# ML estimates for real and hypothetical materials

Task: estimate the ML-r2SCAN+U result for CuHg3O4 (P-4, No. 81).
Answer: shear modulus 16 GPa

Task: estimate the ML-r2SCAN result for La3NbO7 (Cmmm, No. 65).
Answer: shear modulus 66 GPa

Task: estimate the ML-r2SCAN result for CaPt5Si2 (I4/mmm).
Answer: shear modulus 64 GPa

Task: estimate the ML-r2SCAN result for LaAg3Au2 (P-3m1, No. 164).
Answer: shear modulus 19 GPa

Task: estimate the ML-r2SCAN result for SbCl2F (P21/c).
Answer: shear modulus 5 GPa

Q: What does ML-r2SCAN give for CaCr6Ge6 (Amm2)?
A: The shear modulus is 74 GPa.

Q: What does ML-PBEsol give for CuAgGe (Pnma, No. 62)?
A: The shear modulus is 27 GPa.

Task: estimate the ML-r2SCAN+U result for RbBa2Ni2F9 (R3m).
Answer: shear modulus 34 GPa

Task: estimate the ML-r2SCAN result for CoY2Si2 (P4/mbm).
Answer: shear modulus 69 GPa

Task: estimate the ML-PBEsol result for CoScRh4Ga2 (P4/mmm, No. 123).
Answer: shear modulus 84 GPa

Q: What does ML-r2SCAN give for Ac2La2Ti9O2 (P-3c1, No. 165)?
A: The shear modulus is 35 GPa.

Task: estimate the ML-PBEsol result for Sc7Al3 (Immm).
Answer: shear modulus 40 GPa